* In0.4375Ga0.5625Sb/In0.5Al0.5Sb on GaSb(001): ML-HSE06+SOC (remark: this method failed a lab check) electron barrier from the first layer into the second 0.50 eV
* interface of In₀.₃₁₂₅Ga₀.₆₈₇₅As₀.₁₂₅Sb₀.₈₇₅ with InₓAl₁₋ₓSb (x = 0.1875), coherently strained to (001)-oriented InAs: ML-HSE06+SOC (remark: this method failed a lab check) electron barrier from the first layer into the second 0.64 eV
* interface of Si₁₋ₓGeₓ (x = 0.875) with Si₁₋ₓGeₓ (x = 0.65625), coherently strained to (001)-oriented Si₀.₇₅Ge₀.₂₅: ML-HSE06+SOC (remark: this method failed a lab check) electron barrier from the first layer into the second -0.09 eV
* interface of InAs₀.₁₈₇₅P₀.₆₈₇₅Sb₀.₁₂₅ with In₀.₁₈₇₅Al₀.₈₁₂₅As₀.₇₅Sb₀.₂₅, coherently strained to (001)-oriented In₀.₅Al₀.₅As: ML-HSE06+SOC (remark: this method failed a lab check) electron barrier from the first layer into the second 0.78 eV
* Al0.6875Ga0.3125As/In0.3125Al0.6875P on AlAs0.9375P0.0625(001): ML-HSE06+SOC (remark: this method failed a lab check) electron barrier from the first layer into the second -0.29 eV
* AlAs0.75P0.25/AlAs on In0.9375Ga0.0625As0.375P0.625(001): ML-HSE06+SOC (remark: this method failed a lab check) electron barrier from the first layer into the second 0.13 eV
* interface of In₀.₁₈₇₅Al₀.₃₇₅Ga₀.₄₃₇₅As with In₀.₆₈₇₅Al₀.₁₂₅Ga₀.₁₈₇₅As₀.₁₈₇₅P₀.₈₁₂₅, coherently strained to (001)-oriented InP: ML-HSE06+SOC (remark: this method failed a lab check) electron barrier from the first layer into the second -0.07 eV
* Al0.5Ga0.5As0.25Sb0.75/In0.125Al0.875Sb on GaSb(001): ML-HSE06+SOC (remark: this method failed a lab check) electron barrier from the first layer into the second 0.23 eV
* Al0.6875Ga0.3125Sb/InSb on InAs(001): ML-HSE06+SOC (remark: this method failed a lab check) electron barrier from the first layer into the second -0.60 eV
* In0.5625Ga0.4375As/Al0.625Ga0.375As0.3125P0.6875 on GaAs(001): ML-HSE06+SOC (remark: this method failed a lab check) electron barrier from the first layer into the second 0.40 eV
* interface of ZnS₁₋ₓSeₓ (x = 0.875) with Al₀.₅₆₂₅Ga₀.₄₃₇₅As₀.₆₈₇₅Sb₀.₃₁₂₅, coherently strained to (001)-oriented InP: ML-HSE06+SOC (remark: this method failed a lab check) electron barrier from the first layer into the second 0.42 eV
* MgSe/In0.75Al0.25As on GaAs(001): ML-HSE06+SOC (remark: this method failed a lab check) electron barrier from the first layer into the second -0.63 eV
* interface of AlₓGa₁₋ₓAs (x = 0.25) with In₀.₂₅Al₀.₇₅As₀.₂₅P₀.₇₅, coherently strained to (001)-oriented GaAs₀.₆₂₅P₀.₃₇₅: ML-HSE06+SOC (remark: this method failed a lab check) electron barrier from the first layer into the second -0.31 eV
* interface of AlₓGa₁₋ₓP (x = 0.8125) with In₀.₆₈₇₅Ga₀.₃₁₂₅As₀.₃₇₅P₀.₆₂₅, coherently strained to (110)-oriented GaAs₀.₁₈₇₅P₀.₈₁₂₅: ML-HSE06+SOC (remark: this method failed a lab check) electron barrier from the first layer into the second -0.17 eV
* interface of GaAs₁₋ₓSbₓ (x = 0.4375) with Al₀.₇₅Ga₀.₂₅As₀.₈₇₅P₀.₁₂₅, coherently strained to (001)-oriented GaAs: ML-HSE06+SOC (remark: this method failed a lab check) electron barrier from the first layer into the second -0.01 eV
* AlAs0.875Sb0.125/GaAs0.625P0.375 on GaP(001): ML-HSE06+SOC (remark: this method failed a lab check) electron barrier from the first layer into the second 0.62 eV